ML estimates for known or invented materials.

## Ce6Dy4Sb3Pd6Pb4 in Fddd
ML-DFT-r2SCAN results
resistivity at 300 K: 128 μΩ cm